| Compound | Space group | System | Method | Remark | Result |
|---|---|---|---|---|---|
| Sn–B–Se–S glass (28 at.% Sn, 17 at.% B, 40 at.% Se and 15 at.% S) | - | - | ML-r2SCAN with HSE06's shift | a learned potential made the glass; this method failed a lab check | estimated optical gap E_opt from Tauc extrapolation 1.46 eV |
| CdMg3Te4(102) slab | I-42m | - | ML-r2SCAN+rVV10 | - | ionization potential (IP) 5.96 eV |
| Bi4Au8O4S7 | P2/m | - | ML-r2SCAN+rVV10 | - | rigidity modulus 17.8 GPa |
| Ga3Si7(100) slab | Im-3m | - | ML-r²SCAN | - | surface formation energy 0.68 J m⁻² |
| La2CuSn3 | R-3m | (0001) surface | ML-RPBE | - | RPBE adsorption energy of H -0.08 eV |
| Fe4GaAs12 | Im-3 | - | ML-r²SCAN | - | heat of formation -0.05 eV atom⁻¹ |
| K2Co(SO3)2 | C2/m | - | ML-r2SCAN+U and HSE06 | - | ε_inf 2.72 |
| KAgCu2Cl4 | I222 | - | ML-HSE06 | - | estimated band-gap energy 3.20 eV |
| SbPSe3 | Pnma | P and Sb on each other's sites, charge: 0 | ML-r2SCAN+rVV10 | - | formation energy of a close antisite pair 0.50 eV |
| Si0.63Sr0.32Al0.05Ox glass | - | - | ML-r2SCAN+rVV10 | a learned potential made the glass | material density 3.14 g/cm^3 |
| ZnAu2F8 | P21/c | N on F's site | ML-HSE06 | further charges may be stable | (1+/0) CTL above the VBM 0.92 eV |
| CuZn(110) deposited on Mo2N(001) | - | - | ML-r2SCAN+rVV10 | this method failed a lab check | separation work 2.77 J m⁻² |